Predictions of a model fitted to DFT for real and hypothetical materials (not first-principles results)

compound  space group  method  result
Ag₄SF₃  #13  ML-r²SCAN  volume per atom 15.9 Å³ per atom
Bi₂Cu₂O₅  #33  ML-r²SCAN  K/G 1.84